{"compound": "BaCuAs2O7", "space_group": "P2_1/c", "method": "ML-r2SCAN", "estimated E_g [eV]": 1.75}
{"compound": "LiPd(10-11) (P-6m2) on top of TaC(100) (Fm-3m)", "method": "ML-r²SCAN+rVV10", "remark": "this method failed a lab check", "work of separation (WoS) [J/m^2]": 2.25}
{"compound": "(102) La2Pd8P surface", "space_group": "Amm2", "method": "ML-r2SCAN", "work function [eV]": 3.89}
{"compound": "MgAl4ZnGeO9", "space_group": "Cmmm", "system": "point defect Ni_Zn", "method": "ML-HSE06", "remark": "further charges may be stable", "(+1/0) charge transition level above the VBM [eV]": 0.48}
{"compound": "a-Ti20.3Mg11.5Sc6.5O61.8", "method": "ML-r2SCAN", "remark": "a learned potential made the glass", "form. energy [eV per atom]": -2.99}
{"compound": "(0001) CsCo4O8 surface", "space_group": "P6_3/mmc", "method": "ML-r²SCAN+rVV10", "E_surf [J/m^2]": 0.35}
{"compound": "CaPtO3(110) (Cmcm) on LaTaO4(100) (P2_1/c)", "method": "ML-r²SCAN+rVV10 with HSE06 band edges", "valence-band edge of CaPtO3 above that of LaTaO4 [eV]": 1.44}
{"compound": "CuPaS3", "space_group": "Cmcm", "method": "ML-r2SCAN", "m_h* [m₀]": 0.74}
{"compound": "Al", "space_group": "Fm-3m", "system": "dilute Sc solute", "method": "ML-r2SCAN", "enthalpy of dissolution of the solute from its elemental form [eV]": -1.22}
{"compound": "Nb(110)/Ni2Si(100)", "method": "ML-r²SCAN+rVV10", "remark": "this method failed a lab check", "interfacial cleavage energy [J/m^2]": 4.33}
{"compound": "Cs3Rb3Li3Ga2As5", "space_group": "P4bm", "method": "ML-HSE06", "estimated E_g [eV]": 1.57}
{"compound": "a-Ta22.7Zr5Hf1.8O70.5", "method": "ML-r²SCAN+rVV10", "remark": "a learned potential made the glass", "mass per unit volume [g/cm3]": 7.39}
{"compound": "Li6PbZnF12", "space_group": "R-3", "method": "ML-r²SCAN+rVV10", "estimated E_g [eV]": 3.63}
{"compound": "Na8Al4Sb3NbO20", "space_group": "P21/m", "method": "ML-r2SCAN", "optical dielectric constant": 3.27}
{"compound": "Al0.875Ga0.125P0.6875Sb0.3125/In0.1875Al0.8125As0.125P0.875 heterojunction (substrate: AlAs0.25Sb0.75(001))", "method": "ML-HSE06 + SOC", "remark": "this method failed a lab check", "valence-band edge of Al0.875Ga0.125P0.6875Sb0.3125 above that of In0.1875Al0.8125As0.125P0.875 [eV]": 0.39}
{"compound": "ordered MgSe0.2S0.8", "space_group": "I4/mmm", "system": "point defect N_S", "method": "ML-r²SCAN with HSE06 band edges", "remark": "further charges may be stable", "(+1/0) charge transition level above the VBM [eV]": 0.44}
{"compound": "Ba2TiS4", "space_group": "Pnma", "system": "point defect K_Ba, at the allowed chemical potentials that minimize its formation energy", "method": "ML-r²SCAN+rVV10 with HSE06 band edges", "remark": "further charges may be stable", "defect formation enthalpy with the Fermi energy at midgap [eV]": -0.08}
{"compound": "Bi2TeS2", "space_group": "R3m", "system": "(01-18) surface", "method": "ML-r²SCAN+rVV10", "E_surf [J/m^2]": 0.45}
{"compound": "Ni2Si(001) (Pnma) on top of TmTl(111) (Pm-3m)", "method": "ML-r²SCAN+rVV10", "remark": "this method failed a lab check", "work of separation (WoS) [J/m^2]": 3.19}
{"compound": "Co(0001)/TaSi2(10−11)", "method": "ML-r²SCAN+rVV10", "remark": "this method failed a lab check", "interfacial cleavage energy [J/m^2]": 3.93}
{"compound": "Cr(110) on CaMoO4(112) (scheelite structure)", "method": "ML-r²SCAN+rVV10 with HSE06 band edges", "n-type Schottky barrier [eV]": 0.56}
{"compound": "K2FeO3", "space_group": "Cmce", "system": "at 300 K", "method": "ML-r²SCAN+U", "monoisotopic lattice thermal conductivity [W/(m K)]": 1.50}
{"compound": "KN3(001) (I4/mcm) on CaMg2N2(0001) (P-3m1)", "method": "ML-r²SCAN+rVV10 with HSE06 band edges", "valence-band edge of KN3 above that of CaMg2N2 [eV]": -2.94}
{"compound": "BaTi/a-HfSiO4 interface", "method": "ML-r2SCAN", "remark": "a learned potential made the glass; this method failed a lab check", "eWF [eV]": 3.60}